ML estimates for real and hypothetical materials (not simulated directly)

H36W23C8N7 (P1)
functional: ML-r2SCAN+rVV10
shear modulus G: 68 GPa

Si(110)/Si(100) heterojunction
functional: ML-r2SCAN+rVV10 with HSE06 band edges
valence band offset (film relative to the substrate): -0.1 eV

LaHf₂P (Cmcm)
functional: ML-DFT (r2SCAN)
Drude plasma energy ħΩ_p: 2.7 eV

Zr8Ta4B8SN3 (P-43m)
functional: ML-DFT (r2SCAN)
formation energy from the elements: -1.2 eV atom⁻¹